K2Fe2Si2O7(O2) (space group P-1) by ML-r²SCAN -> high-frequency dielectric constant ε∞ (r2SCAN) 3.74
Y8TiSi12Sn3Ir16 (space group Cmcm) by ML-r²SCAN -> Drude plasma frequency 2.47 eV
amorphous Zr38B33W29 by ML-r²SCAN (remark: a learned potential made the glass) -> formation energy E_f -0.14 eV/atom
Ti3Ga on O-terminated diamond(111) by ML-r2SCAN with HSE06 band edges (remark: this method failed a lab check) -> n-type barrier height 3.14 eV
amorphous aluminum calcium barium oxynitride (Al0.68Ca0.19Ba0.13O0.536N0.536) by ML-r2SCAN+rVV10 (remark: a learned potential made the glass) -> E-modulus 120 GPa
Ca3YAs3 (space group P213) by ML-r2SCAN and PBEsol+U -> ion-clamped dielectric constant 10.7
Sr2YSbO6 (space group Fm-3m), temperature: 300 by ML-r²SCAN -> directionally averaged lattice thermal conductivity κl at 300 K for a monoisotopic composition (Peierls–Boltzmann equation, r2SCAN) 2.33 W/mK
Rb3Ta7O19 (space group P63/m) by ML-HSE06 -> predicted band gap 4.55 eV
La9YMg2 (space group P4/mmm), neutral missing Y atom, μ_Y at the Y-rich limit by ML-r²SCAN -> defect formation energy 1.35 eV
Li5Ta3V2O15 (space group P21/c) by ML-DD-RSH-CAM with spin-orbit coupling -> predicted band gap 5.81 eV
Au3In2GaSe6 (space group P63mc), Ga on In's site, in the growth that favours it most by ML-r2SCAN with HSE06 band edges (remark: further charges may be stable) -> E_form (EF at midgap) 0.02 eV
FrCs2Pu3Cu3Se9 (1 1 0) (space group Imm2) by ML-r2SCAN+rVV10 -> surface energy per unit area 0.44 J/m²
YFeAlSi2 (space group P3m1), (0001) surface by ML-r²SCAN -> work function φ 4.21 eV
Co3IrSn3O6Se3 (space group R3) by ML-r2SCAN+rVV10 -> bulk modulus K 82 GPa
amorphous Si51Mg21Y18Ba10 oxynitride with 18% N by ML-r2SCAN with HSE06's shift (remark: a learned potential made the glass; this method failed a lab check) -> predicted Tauc bandgap Eg 5.14 eV
C2/m MgV2O6(10-1) on F-43m CdTe(110) by ML-r2SCAN+rVV10 (remark: this method failed a lab check) -> interfacial work of separation 0.23 J/m²